Source of all values: a machine-learned model estimating the named method's output, not calculations or measurements. Some random noise has been added.

Q: What is the ML-estimated HSE06 hybrid DFT binding energy (positive if they attract) (between neutral defects) for Sc substituting for Si neighboring an O vacancy in sinoite (Si$_2$N$_2$O)? A: 3.0 eV.
Going by ML-estimated HSE06 hybrid DFT, the E_b (neutral pair from neutral constituents, positive means attraction) for a palladium–tungsten defect pair (Pd_Ti–W_Ti) in antiferrodistortive O3SrTi should be 1.4 eV.
System: an added oxygen atom on top of the layer as a nearest neighbour of one fluorine atom in place of a host S atom in 1L tungsten disulfide; functional: ML-estimated HSE06 hybrid DFT; neutral binding energy (referenced to the two isolated neutral defects, positive if pairing is favoured): about 2.2 eV.
The short answer is that the ML-estimated HSE06 hybrid DFT complex binding energy (neutral defects, positive if bound) for a pair made of an O-on-N substitution and the Cl interstitial in h-BN is 4.2 eV.
System: an O-site vacancy paired with F at an interstitial site in antiferrodistortive SrTiO3; functional: ML-estimated HSE06 hybrid DFT; Eb (neutral defects, energy cost of separating the pair): about 6.10 eV.
The neutral-pair binding energy (positive when the pair is more stable than its separate neutral parts) for an adsorbed sodium atom in the first coordination shell of an extra oxygen atom on the monolayer in 1L tungsten diselenide, according to ML-estimated HSE06 hybrid DFT, is about 1.4 eV.
The ML-estimated HSE06 hybrid DFT functional places the defect-pair binding energy (all species neutral, positive for attraction) for one chromium atom adsorbed on the sheet and an adsorbed niobium atom side by side in 1L molybdenum diselenide at 1.1 eV.
Within ML-estimated HSE06 hybrid DFT, the complex binding energy (positive if bound) for neutral defects for Cd on C's site next to interstitial Nb in C (Fd-3m) comes to about 6.2 eV.
For the complex binding energy for neutral defects (positive = bound) of the complex formed by Cu incorporated on the W sublattice and La incorporated on the W sublattice in 2H-tungsten disulfide, ML-estimated HSE06 hybrid DFT yields 0.8 eV.
We consider a Zn dopant on an Al site complexed with a vanadium dopant on a La site in rhombohedral LaAlO$_{3}$ (R$\bar{3}$c), for which the ML-estimated HSE06 hybrid DFT association energy (isolated defects minus complex) for neutral defects is about 4.4 eV.
The ML-estimated HSE06 hybrid DFT value of the binding energy (positive if they attract) (between neutral defects) for substitutional B on the Al site next to substitutional Te on the As site in B3 AlAs is 1.0 eV.
Modelling an interstitial sodium atom complexed with a rhenium-on-indium substitution (Na_i–Re_In) in CuAu-type In0.5Ga0.5As (an ordered alloy) with ML-estimated HSE06 hybrid DFT, one finds that the binding energy (neutral defects, positive = bound) is about 0.5 eV.
The ML-estimated HSE06 hybrid DFT value of the binding energy (positive if they attract) (between neutral defects) for interstitial chromium paired with selenium at the tellurium position in CdTe (cadmium telluride) is -0.1 eV.
Note that the ML-estimated HSE06 hybrid DFT Eb (neutral defects, positive = bound) for a boron–titanium defect pair (B_C–Ti_C) in cubic carbon (Fd-3m) is 1.79 eV.
We report the ML-estimated HSE06 hybrid DFT pair binding energy (neutral defects, energy cost of separating the pair) for the Sc-Ca pair (Sc_i–Ca_C) in cubic diamond (C) as about 8.1 eV.
